These calculated values have been blurred a little, so none is exact.

In the case of Ca on the Y site paired with Si on the Y site in bixbyite Y$_{2}$O$_{3}$, the metastable acceptor level (0/1−) above E$_{v}$ from approximate DFT-r2SCAN is 4.79 eV.
Within approximate DFT-HSE06, the 2D migration barrier in the (0 0 1) plane for diffusion of interstitial Ga in YOF (R$\bar{3}$m, rhombohedral, singly positive) comes to 1.15 eV.
According to approximate r²SCAN+rVV10 with HSE06 band edges, the VBO (WS$_{2}$ relative to WTe$_{2}$) for the 2D heterostructure WTe$_{2}$/WS$_{2}$ (remark: this method failed a lab check: barrier for holes) equals -1.02 eV.
The approximate DFT-HSE06 result for the pairing energy (positive if bound) for neutral pair from neutral constituents of S on the O site paired with Ti on the Ga site in β-Ga$_{2}$O$_{3}$ (C2/m) is about -0.2 eV.
We report the approximate DFT-HSE06 2D migration barrier in the (0 0 1) plane for W migration by the interstitial mechanism in GaN (P63mc, wurtzite, charge +2, unpaired electrons: 2) as 1.0 eV.
Q: What is the approximate DFT-HSE06 pairing energy (positive if bound) for E$_{F}$ at the CBM for Zr on In's site next to a vacancy of O in bixbyite In2O3 (Ia-3)? A: -0.97 eV.
